# Properties predicted by machine learning for known or invented materials (not calculations)

We ran ML-r2SCAN, quasi-harmonic to first order on Ca2Nb3In3Ga10 (P63/mcm) and found that its mean linear thermal expansion coefficient at 300 K from r2SCAN is 14.2 ppm/K.
We ran ML-r2SCAN, quasi-harmonic to first order on Li3VGa9Sn3F24 (C2) and found that its mean linear thermal expansion coefficient at 300 K from r2SCAN is 23.9 ppm/K.
We ran ML-r2SCAN, quasi-harmonic to first order on CsFrLiFeF6 (F-43m) and found that its mean linear thermal expansion coefficient at 300 K from r2SCAN is 35.4 ppm/K.
When Cr8CoMo7C4 (P63/mmc) is calculated with ML-r2SCAN meta-GGA, the orientation-averaged linear expansion coefficient α(300 K) is 6.3 ppm/K.
When VNi3 (P63/mmc) is calculated with ML-r2SCAN, quasi-harmonic to first order, the mean linear thermal expansion coefficient at 300 K from r2SCAN is 9.7 ppm/K.
When Cu2RhGa (P4/mmm) is calculated with ML-r2SCAN, quasi-harmonic to first order, the mean linear thermal expansion coefficient at 300 K from r2SCAN is 12.7 ppm/K.
We ran ML-r2SCAN, quasi-harmonic to first order on Ni2GeSi (Pmmn) and found that its mean linear thermal expansion coefficient at 300 K from r2SCAN is 11.1 ppm/K.
We ran ML-r2SCAN, quasi-harmonic to first order on Y4Al2Tc6P2Pd15 (P-3m1) and found that its mean linear thermal expansion coefficient at 300 K from r2SCAN is 10.2 ppm/K.
We ran ML-r2SCAN meta-GGA on ZrGaFe4GeC (Cmce) and found that its orientation-averaged linear expansion coefficient α(300 K) is 9.6 ppm/K.
We ran ML-r2SCAN, quasi-harmonic to first order on SrMg3Zn (P21/m) and found that its mean linear thermal expansion coefficient at 300 K from r2SCAN is 20.5 ppm/K.
When La3Mg2Cu4Pb3Au2 (C2/m) is calculated with ML-r2SCAN, quasi-harmonic to first order, the mean linear thermal expansion coefficient at 300 K from r2SCAN is 15.8 ppm/K.
When Ti4Sc8Au3 (I4/mmm) is calculated with ML-r2SCAN, quasi-harmonic to first order, the mean linear thermal expansion coefficient at 300 K from r2SCAN is 10.5 ppm/K.
We ran ML-r2SCAN, quasi-harmonic to first order on YCa4N6 (Cmcm) and found that its mean linear thermal expansion coefficient at 300 K from r2SCAN is 12.8 ppm/K.
When RuHf3 (Pm-3m) is calculated with ML-r2SCAN, quasi-harmonic to first order, the mean linear thermal expansion coefficient at 300 K from r2SCAN is 7.4 ppm/K.
We ran ML-r2SCAN, quasi-harmonic to first order on Ca2GeSi (P21/m) and found that its mean linear thermal expansion coefficient at 300 K from r2SCAN is 13.8 ppm/K.
When Sn2SbAs3 (I4/mmm) is calculated with ML-r2SCAN+rVV10, the orientation-averaged linear expansion coefficient α(300 K) is 16.4 ppm/K.